Machine-learning estimates, not calculations

compound & functional & remark & result \\
\hline
film of orthorhombic Cr3C2(101) on cubic Cu2O(110) & ML-estimated r2SCAN+rVV10 & this method failed a lab check: work of separation & ideal work of separation (W_sep) 2.42 J m-2 \\
film of cubic SrTl(110) on trigonal Sc2C(10-10) & ML-estimated r2SCAN+rVV10 & - & ideal work of separation (W_sep) 1.6 J m-2 \\
Cmce P(010) on I41/amd HfSiO4(101) & ML-estimated r2SCAN+rVV10 & - & ideal work of separation (W_sep) 0.57 J m-2 \\
P4/nmm LaSF(001) on P-3m1 SrZn2As2(10-11) & ML-estimated r2SCAN+rVV10 & - & ideal work of separation (W_sep) 0.81 J m-2 \\
film of cubic K2O(111) on rhombohedral Ga2O3(0001) & ML-estimated r2SCAN+rVV10 & - & ideal work of separation (W_sep) 0.99 J m-2 \\
film of orthorhombic YSi(001) on orthorhombic PdSi(101) & ML-estimated r2SCAN+rVV10 & - & ideal work of separation (W_sep) 2.08 J m-2 \\
film of cubic Fe(111) on cubic InP(111)A & ML-estimated r2SCAN+rVV10 & this method failed a lab check: work of separation & ideal work of separation (W_sep) 2.93 J m-2 \\
Ta-terminated TaN(0001) (ε-TaN type) with a Ta(110) overlayer & ML-estimated r2SCAN+rVV10 & this method has passed no lab check, and failed one on pairs that react & separation work 5.6 J m-2 \\
film of cubic Pd13Te3(111) on tetragonal FeGa3(111) & ML-estimated r2SCAN+rVV10 & this method failed a lab check: work of separation & ideal work of separation (W_sep) 3.59 J m-2 \\
film of cubic CuS2(100) on tetragonal Sr3Ti2O7(001) & ML-estimated r2SCAN+rVV10 & this method failed a lab check: work of separation & ideal work of separation (W_sep) 0.57 J m-2 \\
film of cubic YPt3(100) on cubic Co(111) & ML-estimated r2SCAN+rVV10 & - & ideal work of separation (W_sep) 3.81 J m-2 \\
film of cubic Fe(110) on tetragonal Hf2Ge(101) & ML-estimated r2SCAN+rVV10 & - & ideal work of separation (W_sep) 3.41 J m-2 \\
spinel-structured ZnGa2O4(001) with a Ta(110) overlayer & ML-estimated r2SCAN+rVV10 & this method failed a lab check: a work of adhesion's change between two substrates & separation work 2.06 J m-2 \\
C40-structured TaSi2(0001) with a Ni(001) overlayer & ML-estimated r2SCAN+rVV10 & this method has passed no lab check, and failed one on pairs that react & separation work 5.15 J m-2 \\
film of tetragonal MnIr(110) on orthorhombic Ru2Si(001) & ML-estimated r2SCAN+rVV10 & - & ideal work of separation (W_sep) 4.46 J m-2 \\
Fm-3m Rh(110) on Fddd Sc2Se3(001) & ML-estimated r2SCAN+rVV10 & this method failed a lab check: work of separation & ideal work of separation (W_sep) 2.15 J m-2 \\
N-terminated ε-Fe2N-structured Ta2N(−12−11) with a RuAl(110) overlayer & ML-estimated r2SCAN+rVV10 & this method has passed no lab check, and failed one on pairs that react & separation work 3.98 J m-2 \\
P4/mmm FeNi(001) on I4/mcm Hf2Si(001) & ML-estimated r2SCAN+rVV10 & - & ideal work of separation (W_sep) 3.56 J m-2 \\
film of rhombohedral Sr3P2O8(0001) on monoclinic In2Si2O7(010) & ML-estimated r2SCAN+rVV10 & - & ideal work of separation (W_sep) 1.32 J m-2 \\
I4/mcm Zr2Si(101) on Pcca BiGaO3(001) & ML-estimated r2SCAN+rVV10 & this method failed a lab check: work of separation & ideal work of separation (W_sep) 2.32 J m-2 \\
film of cubic YNi2(100) on cubic ThN(100) & ML-estimated r2SCAN+rVV10 & - & ideal work of separation (W_sep) 2.65 J m-2 \\
film of cubic PrB6(111) on tetragonal Nb5Si3(101) & ML-estimated r2SCAN+rVV10 & - & ideal work of separation (W_sep) 3.05 J m-2 \\
film of monoclinic Cu2SnS3(010) on rhombohedral NaLuS2(10-14) & ML-estimated r2SCAN+rVV10 & - & ideal work of separation (W_sep) 0.78 J m-2 \\
Ti(0001) on YSi(010) (CrB structure) & ML-estimated r2SCAN+rVV10 & this method has passed no lab check, and failed one on pairs that react & separation work 2.46 J m-2 \\
film of cubic CoSi2(110) on cubic MgSe(100) & ML-estimated r2SCAN+rVV10 & this method failed a lab check: work of separation & ideal work of separation (W_sep) 0.64 J m-2 \\
zircon-structured ZrSiO4(101) with a TiAl(101) overlayer & ML-estimated r2SCAN+rVV10 & this method failed a lab check: a work of adhesion's change between two substrates & separation work 1.73 J m-2 \\
I4/mcm Nb5Ge3(101) on Pm-3m LaZn(110) & ML-estimated r2SCAN+rVV10 & - & ideal work of separation (W_sep) 2.83 J m-2 \\
film of hexagonal Zr(0001) on tetragonal Zr2Ni(101) & ML-estimated r2SCAN+rVV10 & - & ideal work of separation (W_sep) 3.28 J m-2 \\
B-terminated rhenium diboride-structured ReB2(0001) with a RuAl(110) overlayer & ML-estimated r2SCAN+rVV10 & this method has passed no lab check, and failed one on pairs that react & separation work 3.74 J m-2 \\
P63/m Nb3Te4(10-10) on P63/mmc Ti3AlC2(0001) & ML-estimated r2SCAN+rVV10 & - & ideal work of separation (W_sep) 2.43 J m-2 \\
film of monoclinic TiO(201) on cubic Na(100) & ML-estimated r2SCAN+rVV10 & - & ideal work of separation (W_sep) 1.06 J m-2 \\
film of trigonal TiSe2(0001) on cubic MgS(100) & ML-estimated r2SCAN+rVV10 & this method failed a lab check: work of separation & ideal work of separation (W_sep) 0.3 J m-2 \\